{"formula": "amorphous Y/Sr-doped SiO₂ (10 cation % Y and 9 cation % Sr)", "xc": "ML-r2SCAN meta-GGA", "remark": "a learned potential made the glass", "static relative permittivity": 5.82}